Estimates, from a fitted model

For each compound: ML-estimated formation enthalpy [eV/at.]; ML-estimated volume per atom [Å³]
PaI₅, -1.0 43
USO5, -2.4 14.9
PaF₅, -3.9 15.4
monoclinic Np₂S₅ (C2/c, #15), -1.5 21
NpC₂, -0.18 14.2
cubic EuPaS₄ (Fm3̄m, #225), -2.0 23
UCuO₄, -2.5 13.0
PuSe₂, -1.6 23
Tb₂Sc₃Fe₃Po₂, -0.60 21
PaH₅, -0.27 8.9
Mg₃U, 0.04 24
UH₈Se₃O₁₃, -1.3 11.9
Pu2S3, -2.1 22
BaLa₂Np₆Te₁₉, -1.2 31
UTeO₆, -2.2 14.8
Cs₂PoPd₂Br₁₀, -0.9 35